Estimated by a model fitted to DFT

monoclinic hafnium dioxide, (Li_Hf–Al_Hf) defect complex by ML-HSE06 hybrid DFT (remark: shallow levels aren't counted) => charge-state transition level (2-/4-) referenced to the VBM 2.26 eV
hexagonal boron nitride, Iᵢ migration, charge state -1 by estimated r2SCAN meta-GGA => migration barrier 0.27 eV
fluorite-type calcium difluoride, diffusion of calcium-site beryllium via calcium vacancies, charge state -2 by surrogate r2SCAN meta-GGA => migration barrier 1.31 eV
θ-aluminium oxide [C2/m], (Coᵢ–Si_Al) defect complex by ML-HSE06 hybrid DFT => association energy (isolated defects minus complex) for neutral pair from neutral constituents 1.4 eV
disilicon dinitride oxide [Cmc2₁], (P_N–C_N) defect complex by ML-predicted HSE06 hybrid DFT => association energy (isolated defects minus complex) for n-type limit, E_F = E_c -0.58 eV
BeO [P63mc], Ru migration by the interstitial mechanism, wurtzite, charge +2 by ML-estimated r2SCAN meta-GGA => migration barrier 2.09 eV
cubic indium(III) phosphide [F-43m], (Se_P–F_P) defect complex by ML-estimated HSE06 hybrid DFT => association energy (isolated defects minus complex) for F_P× + Se_P• -> (F_P–Se_P)• 0.48 eV
β-carborundum, (Fᵢ–S_C) defect complex by ML-predicted HSE06 hybrid DFT => association energy (isolated defects minus complex) for S_C•• + Fᵢ′ -> (S_C–Fᵢ)• 1.11 eV
sphalerite (zinc(II) sulfide), (O_S–La_Zn) defect complex by surrogate HSE06 hybrid DFT => association energy (isolated defects minus complex) for La_Zn• + O_S× -> (La_Zn–O_S)• 0.58 eV
rhombohedral lanthanum aluminum oxide, (V_O–P_Al) defect complex by surrogate HSE06 hybrid DFT => association energy (isolated defects minus complex) for E_F = E_v + E_g/2 -0.29 eV
diamond-cubic carbon, Asᵢ migration, charge state +3 by ML-estimated HSE06 hybrid DFT => migration barrier 3.69 eV
wurtzite gallium(III) nitride [P6₃mc], (F_N–C_Ga) defect complex by ML-predicted HSE06 hybrid DFT => association energy (isolated defects minus complex) for C_Ga• + F_N•• -> (C_Ga–F_N)••• 0.68 eV
fcc platinum, diffusion of platinum-site germanium via platinum vacancies by estimated r2SCAN meta-GGA => migration barrier 0.89 eV
zinc-blende gallium(III) arsenide, (Cuᵢ–Beᵢ) defect complex by ML-predicted HSE06 hybrid DFT (remark: shallow levels aren't counted) => charge-state transition level (3+/+) referenced to the VBM 0.45 eV
wurtzite aluminium nitride [P6₃mc], (Ta_Al–Ta_Al) defect complex by ML-estimated HSE06 hybrid DFT => association energy (isolated defects minus complex) for Ta_Al•• + Ta_Al•• -> (Ta_Al–Ta_Al)•••• -1.91 eV
β-gallia, (Hᵢ–Mo_Ga) defect complex by ML-estimated HSE06 hybrid DFT => association energy (isolated defects minus complex) for E_F = E_v + E_g/2 -0.32 eV
alpha-quartz germanium oxide [P3₁21], (Nᵢ–Na_Ge) defect complex by ML-HSE06 hybrid DFT (remark: shallow levels aren't counted) => charge-state transition level (2+/+) under the CBM 4.84 eV
diamond cubic elemental silicon [Fd-3m], (In_Si–Ag_Si) defect complex by surrogate HSE06 hybrid DFT (remark: shallow levels aren't counted) => charge-state transition level (+/0) referenced to the VBM 0.17 eV
HfSiO4 [I41/amd], Be on Hf's site next to Na on Si's site by estimated HSE06 hybrid DFT => association energy (isolated defects minus complex) for p-type limit, E_F = E_v 1.67 eV
bcc niobium metal, diffusion of niobium-site oxygen via niobium vacancies by estimated r2SCAN meta-GGA => migration barrier 1.07 eV
indium gallium zinc oxide [P2/m], (Re_Zn–P_Zn) defect complex, ordered alloy by ML-HSE06 hybrid DFT (remark: shallow levels aren't counted) => charge-state transition level (6+/5+) referenced to the VBM 1.13 eV
anatase titania, diffusion of oxygen-site fluorine via oxygen vacancies, charge state +3 by ML-r2SCAN meta-GGA => migration barrier 1.26 eV
zinc-blende SiGe, (Hᵢ–Cu_Ge) defect complex, ordered alloy by surrogate HSE06 hybrid DFT => association energy (isolated defects minus complex) for Cu_Ge′ + Hᵢ′ -> (Cu_Ge–Hᵢ)′′ 1.08 eV
bixbyite In2O3 [Ia-3], Te on O's site next to a vacancy of O by surrogate HSE06 hybrid DFT => association energy (isolated defects minus complex) for neutral pair from neutral constituents 0.8 eV
tetragonal zirconium oxide, Tiᵢ migration, charge state +2 by estimated r2SCAN meta-GGA => migration barrier 2.18 eV
Y2O3 [Ia-3], Sr migration by the vacancy mechanism, bixbyite, on Y's site, paired with a vacancy of Y, charge -4 by ML-predicted r2SCAN meta-GGA => migration barrier 2.7 eV
zincite (zinc(II) oxide), (Mnᵢ–Se_O) defect complex by surrogate HSE06 hybrid DFT => association energy (isolated defects minus complex) for E_F = E_v + E_g/2 0.17 eV
A-lanthanum(III) oxide, (Si_La–Ca_La) defect complex by estimated HSE06 hybrid DFT => association energy (isolated defects minus complex) for Ca_La• + Si_La• -> (Ca_La–Si_La)•• 0.62 eV
2H-molybdenum(IV) sulfide, (Cᵢ–Cu_Mo) defect complex by ML-HSE06 hybrid DFT (remark: shallow levels aren't counted) => charge-state transition level (0/-) referenced to the VBM 0.51 eV
zinc-blende gallium(III) antimonide [F-43m], (Clᵢ–P_Ga) defect complex by ML-estimated HSE06 hybrid DFT => association energy (isolated defects minus complex) for E_F = E_v + E_g/2 0.79 eV
2H-WS2 [P63/mmc], Ba on W's site next to a vacancy of S by ML-predicted HSE06 hybrid DFT => association energy (isolated defects minus complex) for Ba_W′′ + V_S× -> (Ba_W–V_S)′′ 0.93 eV
orthorhombic yttrium trifluoride, Cdᵢ migration, charge state +2 by surrogate HSE06 hybrid DFT => migration barrier 1.46 eV